Surrogate-model predictions

ML-r2SCAN+rVV10 predicts that a Sb(0001) [R-3m]/Ca2Si(100) [Pnma] junction (remark: this method failed a lab check: work of separation) has a work of separation of 0.7 J/m².

ML-r2SCAN+rVV10 gives R-3m KErTe2(10-11) on Fm-3m LiI(100) a work of separation of 0.3 J/m².

ML-r2SCAN+rVV10 gives SiO2(110) (rutile structure) covered by Al(001) (remark: this method failed a lab check: a work of adhesion's change between two substrates) a work of separation of 1 J/m².

ML-r2SCAN+rVV10 gives a HfO2(210) [Pca21]/Zr3GeO8(101) [I-42m] junction a work of separation of 2.9 J/m².

ML-r2SCAN+rVV10 gives a BN(100) [F-43m]/Ga2O3(0001) [R-3c] junction a work of separation of 2.9 J/m².

ML-r2SCAN+rVV10 gives Pm-3m YB6(110) on Fm-3m ZrO2(110) (remark: this method failed a lab check: work of separation) a work of separation of 1.6 J/m².

ML-r2SCAN+rVV10 gives an YP(100) [Fm-3m]/Cu(100) [Fm-3m] junction a work of separation of 1.9 J/m².

ML-r2SCAN+rVV10 gives a NdSb(100) [Fm-3m]/Pm(0001) [P63/mmc] junction a work of separation of 1.6 J/m².

ML-r2SCAN+rVV10 gives a HfB2(0001) [P6/mmm]/TmOI(001) [P4/nmm] junction (remark: this method failed a lab check: work of separation) a work of separation of 1.1 J/m².

ML-r2SCAN+rVV10 gives P63/mmc WB2(0001) on Pm-3n Nb3Au(110) a work of separation of 5.1 J/m².

ML-r2SCAN+rVV10 predicts that a Nb4O5(201) [P42/nmc]/CdBr2(0001) [P63mc] [4H polytype] junction (remark: this method failed a lab check: work of separation) has a work of separation of 0.5 J/m².

ML-r2SCAN+rVV10 predicts that a Ca3GeO(121) [Imma]/GaP(110) [F-43m] junction has a work of separation of 1.1 J/m².

ML-r2SCAN+rVV10 predicts that a CuBSe2(101) [I-42d]/BiAlO3(11-20) [R3c] junction has a work of separation of 1.1 J/m².

ML-r2SCAN+rVV10 predicts that a BaPd(010) [Cmcm]/BaS(100) [Fm-3m] junction (remark: this method failed a lab check: work of separation) has a work of separation of 0.8 J/m².

ML-r2SCAN+rVV10 predicts that a CaZnF4(001) [I41/a]/YTaO4(001) [P2/c] junction has a work of separation of 2.1 J/m².

ML-r2SCAN+rVV10 predicts that P-3m1 PtSe2(0001) on P6/mmm ZrB2(10-11) has a work of separation of 1.2 J/m².